Estimates, from a fitted model

Each compound, then its ML-estimated resistivity ρ [μΩ cm]
Ce3AlB: 129
CeAl0.69Si1.31: 85
Cs0.285K0.665Ni1.86Se2 (No. 139): 231
AlCu5Ge3: 20.6
Ni3Al2Se2 (No. 166): 84
NiB12: 18.5
La3Fe23Ge11: 159
Ta0.8Mo0.2: 21.6
CaBi3: 52
Au(NiSe)2: 73
Ti3Ni: 98
PdAlO2: 4.54
Au1.2Ag0.8Pb0.951: 38.7
Zr3Te2: 131
Ni0.2Ir0.8: 12.6
Li3Er3HfGe4: 108
Rh1.08Si0.03Ge0.97: 111
GeB5V11C3: 43.6
LaCuPO: 261
PdC2: 42.5
CeCuSi3 (No. 107): 56
ErNi2B2S: 61
GdGa4Au9: 44.8
Cr2CuS3.9Se0.1: 707